Neural-network predictions for materials that may not exist (not calculations).

When the LuB2–Si (001) interface is calculated with ML-r2SCAN with HSE06 band edges (remark: this method failed a lab check), the φBn is 0.30 eV.
We ran ML-r2SCAN with HSE06 band edges on the LaB6–AlGaN2 (000-1) interface (remark: this method failed a lab check) and found that its φBn is 1.85 eV.
When the MgY–diamond (001) interface is calculated with ML-r2SCAN with HSE06 band edges (remark: this method failed a lab check), the φBn is 4.44 eV.
We ran ML-r2SCAN with HSE06 band edges on the Nb–diamond (110) interface (remark: this method failed a lab check) and found that its φBn is 4.41 eV.
We ran ML-r2SCAN with HSE06 band edges on the Ti3Au–Ga2AsSb (001) interface (remark: this method failed a lab check) and found that its φBn is 0.06 eV.
When Hf2Ni on InGaAs2(110) is calculated with ML-r2SCAN with HSE06 band edges (remark: this method failed a lab check), the φBn is -0.16 eV.
When the IrGa–α-Ga2O3 (0001) interface is calculated with ML-r2SCAN with HSE06 band edges (remark: this method failed a lab check), the φBn is 1.04 eV.
When the Cr–4H-SiC (000-1) interface is calculated with ML-r2SCAN with HSE06 band edges (remark: this method failed a lab check), the φBn is 1.21 eV.